Approximate values: calculated results with some random noise added.

Based on approximate HSE06 (VASP, unrelaxed), the shift of the electron barrier for As substituting for Si in plane 4 (site 4, 4 Si neighbors) at the a-Ti0.50Si0.50/Si interface, sample 14 is estimated at about -0.62 eV.
Turning to the Mo0.25W0.75Se2/PtSe2 vdW heterojunction, the approximate r²SCAN+rVV10 with HSE06 band edges electron barrier from the lower sheet into the upper amounts to 0.41 eV.
This section concerns the (P_Si + P_Si) complex in tetragonal ZrSiO4 (I41/amd), whose binding energy (positive if they attract) (P_Si(-1) + P_Si(+1) → P_Si–P_Si(0)) in approximate PBE0 is 0.3 eV.
Here the migration barrier (along [1 2 -1]) for W migration by the interstitial mechanism in LaAlO3 (R-3c, rhombohedral, charge +2, unpaired electrons: 2) (remark: If the spin changes on the way, to 0 unpaired electrons, the barrier in r2SCAN could be as low as 1.05 eV, or lower if opposite spins part; If the spin changes on the way, to 0 unpaired electrons, the barrier in HSE06 could be as low as 1.02 eV, or lower if opposite spins part) is given by approximate HSE as about 1.4 eV.
Approximate r²SCAN predicts the segregation energy (from the interior of GaAs) for an interstitial fluorine atom at the interface of Al0.25Ga0.75As grown on (001)-oriented GaAs (at a coverage of 1.56 × 10¹⁴ atoms cm⁻²) to be about -0.60 eV.
In approximate HSE, the shift of the band offsets (Si0.5Ge0.5 less Ge) associated with Sn substituting for Ge or Si at the interface between Si0.5Ge0.5 and the Ge(001) substrate (at a coverage of 1.55 × 10¹⁴ atoms cm⁻²) (remark: the alloy is an ordered stand-in) is 0.00 eV.
Based on approximate HSE, the transition level below conduction band (0/-1) for Hf on Al's site next to interstitial H in alpha-Al2O3 (R-3c) is estimated at about 0.34 eV.
Checked the approximate r²SCAN with HSE06 band edges hole barrier for PdGe on AlGaN2(0001) (remark: this method failed its lab check) and got 2.25 eV.
System: K_i migration in monoclinic Ga2O3 (C2/m, β-phase, q = +1); functional: approximate HSE; migration barrier (along [0 1 0]): about 0.4 eV.
As for cubic MgSe(100) covered by tetragonal Ba4As2O(001), the work of separation with approximate r²SCAN+rVV10 comes out at about 0.3 J/m².
The table lists the approximate r²SCAN+rVV10 with HSE06 band edges hole barrier from the lower sheet into the upper for the ZrNCl/HfSeS vdW heterojunction (remark: this method failed a lab check: barrier for holes) as about 0.96 eV.
The metastable transition level above valence band (-2/-3) for F on O's site next to a vacancy of Si in ZrSiO4 (I41/amd) (remark: F_O–v_Si can rearrange into a lower defect), according to approximate r²SCAN, is about 1.76 eV.
If you need the binding energy (positive if they attract) (between neutral defects) for the (As_N + Li_i) complex in alpha-GaN, approximate HSE gives about 0.46 eV.
The short answer is that the approximate HSE transition level above valence band (+2/+1) for the point defect Li_Al in alpha-Al2O3 (R-3c) (remark: the host may rearrange around Li_Al(+2); the host may rearrange around Li_Al(+1)) is -0.20 eV.
With exchange and correlation described by approximate HSE, the partition energy (inside In0.5Al0.5As less inside In0.5Ga0.5As) for interfacial As-site Bi in the In0.5Al0.5As/In0.5Ga0.5As(001) heterostructure (at a coverage of 1.44 × 10¹⁴ atoms cm⁻²) is about 0.2 eV.
For reference, the approximate HSE binding energy (positive if they attract) (between neutral defects) for the (Al_Ga + Cl_O) complex in β-Ga2O3 (C2/m) is about -0.3 eV.
